compound	symmetry	system	functional	remark	result
RbCeTe₄	P4/nbm	(101)-oriented surface, from the bulk band edges	ML-HSE	-	VBM depth below vacuum 4.43 eV
C₁₁H₁₂N₆O₃	Cc	(110)-oriented surface, from the bulk band edges	ML-r2SCAN+rVV10	-	VBM depth below vacuum 5.81 eV
CeYBe₁₃Co₁₃	P2₁/m	-	ML-r²SCAN	-	electrical resistivity at 300 K 42.9 uOhm cm
AgPdGaO₄	Imma	(010)-oriented surface, from the bulk band edges	ML-r²SCAN	-	VBM depth below vacuum 5.57 eV
CaAgAs	P6₃/mmc	-	ML-r²SCAN	-	ε_inf 14.5
neodymium pyrogermanate (Nd₂Ge₂O₇)	C2/m	-	ML-r²SCAN	-	average linear thermal expansivity at T = 300 K 2.1 ×10⁻⁶ K⁻¹
La₂Pd₃Zn	P6̄2m	(213̄0)-oriented surface	ML-r²SCAN	-	E_surf 1.07 J/m²
Sr2InAl	P4/mmm	-	ML-r²SCAN	-	heat of formation -0.34 eV per atom
R3̄m NaTmS₂(101̄4)/I4̄2m Cu₂WS₄(001) stack	-	-	ML-r2SCAN+rVV10 with HSE06 band edges	4f levels left out	valence band offset E_v(film) − E_v(substrate) 0.84 eV
glassy In₀.₄₃W₀.₄₁Al₀.₁₆O₂.₁₁₅	-	-	ML-r²SCAN	a learned potential made the glass	static relative permittivity 11.9
selenium trioxide (SeO₃)	P2₁/c	-	ML-r2SCAN and r2SCAN+rVV10	-	static dielectric constant ε_0 7.5
Mg₆O	C2/m	(001)-oriented surface	ML-r²SCAN	-	work function Φ 3.72 eV
HfTaPt₄	C2/m	-	ML-r²SCAN	-	plasma frequency ω_p 4.69 eV
Ba₄Y₂Cu₆TiO₁₅	Cm	-	ML-r2SCAN+U	-	incompressibility 114 GPa
La2InSi2	Pbam	(120) surface	ML-r²SCAN	-	work function Φ 3.28 eV
glassy Mo₀.₃₂Si₀.₃B₀.₂N₀.₁₈ (density 3.048 g/cm³)	-	-	ML-r²SCAN	a learned potential made the glass	static relative permittivity 16.8
Nb₁₀In₂CoRu₅	Pmmm	-	ML-r²SCAN	-	heat of formation -0.20 eV per atom
glassy La₀.₉₃Zr₀.₀₇O₁.₅₃	-	-	ML-r2SCAN with HSE06's shift	a learned potential made the glass; this method failed a lab check	predicted optical band gap E_g from the Tauc plot 4.91 eV
Al2Si2O7	C2/c	Si on Al's site	ML-HSE	further charges may be stable	charge-state transition level (0/-) referenced to the VBM 6.48 eV
Rh(001) on BeAl2O4(101) (olivine structure)	-	-	ML-r2SCAN+rVV10 with HSE06 band edges	-	n-type SBH 4.92 eV
PbHfO₃–PbTiO₃ heterointerface grown on LaScO₃(001)	-	-	an ML model of a dielectric-dependent hybrid+SOC	this method failed a lab check	conduction band offset E_c(second layer) − E_c(first layer) -0.83 eV
GdYScSbO₇	Imma	-	ML-r²SCAN	-	static dielectric constant ε_0 24.4
KHF2	I4/mcm	interstitial Pd	ML-DD-RSH-CAM	further charges may be stable	charge-state transition level (0/-) referenced to the VBM 9.34 eV
Mg₂RhAu₅	Pbam	-	ML-r²SCAN	-	plasma frequency ω_p 4.37 eV